Estimated by a model fitted to DFT

When a pair made of a substitutional Zr impurity at the Hf site and a substitutional Be impurity at the Hf site (Zr_{Hf}–Be_{Hf}) in monoclinic hafnium dioxide (P2_1/c) is calculated with ML-predicted HSE06 hybrid DFT (remark: shallow levels aren't counted), the transition level above valence band (0/-2) is 1.4 eV.